Within ML-r2SCAN, Tm₃Rh₃Ga₈ (space group Immm) is found to have an electron-phonon resistivity at 300 K of 61 μΩ cm. CaPdZnAl (space group R3m) was studied in ML-r2SCAN, where its electron-phonon resistivity at 300 K equals 13.1 μΩ cm. Within ML-r2SCAN, MgIr₂ (space group R3̄) is found to have an electron-phonon resistivity at 300 K of 62 μΩ cm. TiGa₂ (space group I4₁/amd) was studied in ML-r2SCAN, where its electron-phonon resistivity at 300 K equals 21.3 μΩ cm. Cu₂C (space group Pnnm) was studied in ML-PBEsol, where its electron-phonon resistivity at 300 K equals 8.9 μΩ cm. LaH2 (space group Fm-3m) was studied in ML-r2SCAN, where its electron-phonon resistivity at 300 K equals 22.1 μΩ cm. Within ML-PBEsol+SOC, PdSn3 (space group Ibam) is found to have an electron-phonon resistivity at 300 K of 25.4 μΩ cm. Sc₄Ta₂Cu₂AgRh₁₂ (space group I4/mmm) was studied in ML-r2SCAN, where its electron-phonon resistivity at 300 K equals 17.5 μΩ cm. Dy₅SbS₄ (space group I4₁22) was studied in ML-r2SCAN, where its electron-phonon resistivity at 300 K equals 39.7 μΩ cm. Within ML-r2SCAN, LuMo₂As₂ (space group P4/nmm) is found to have an electron-phonon resistivity at 300 K of 56 μΩ cm. Mn₃PdN (space group Pm3̄m) was studied in ML-PBEsol, where its electron-phonon resistivity at 300 K equals 68 μΩ cm. Within ML-r2SCAN, Nb₃PN (space group Cmcm) is found to have an electron-phonon resistivity at 300 K of 57 μΩ cm. Zr₅Sb₃Se (space group P6₃/mcm) was studied in ML-PBEsol, where its electron-phonon resistivity at 300 K equals 82 μΩ cm. Within ML-r2SCAN, LuIn₂Ni (space group Cmcm) is found to have an electron-phonon resistivity at 300 K of 20.1 μΩ cm. Within ML-r2SCAN, In₇FeCo₃Si₆ (space group P1̄) is found to have an electron-phonon resistivity at 300 K of 76 μΩ cm. ZrSnS₂ (space group R3̄m) was studied in ML-PBEsol+SOC, where its electron-phonon resistivity at 300 K equals 35.2 μΩ cm. VMoPd4 (space group R3) was studied in ML-r2SCAN, where its electron-phonon resistivity at 300 K equals 41.6 μΩ cm. Within ML-r2SCAN, TbIr₃Si₂ (space group P6/mmm) is found to have an electron-phonon resistivity at 300 K of 17.7 μΩ cm. Within ML-r2SCAN, LaTi₃Si₄ (space group Pmm2) is found to have an electron-phonon resistivity at 300 K of 50 μΩ cm. Within ML-r2SCAN, Hf₄N₃ (space group Cmmm) is found to have an electron-phonon resistivity at 300 K of 30.5 μΩ cm. Mn3Al (space group P-4m2) was studied in ML-PBEsol, where its electron-phonon resistivity at 300 K equals 111 μΩ cm. Within ML-r2SCAN, Hf₄O₃N (space group R3̄m) is found to have an electron-phonon resistivity at 300 K of 66 μΩ cm. LiCuCr (space group Pnma) was studied in ML-r2SCAN, where its electron-phonon resistivity at 300 K equals 42.6 μΩ cm. Ca8Mg5Pd7 (space group P63cm) was studied in ML-r2SCAN, where its electron-phonon resistivity at 300 K equals 25.2 μΩ cm.